Predictions of a model fitted to DFT (not calculations):

Compound, Symmetry, Method, Largest shear piezoelectric modulus d [pC/N]
BaHf₂SnO₆, Amm2, ML-DFT-r2SCAN, 20.2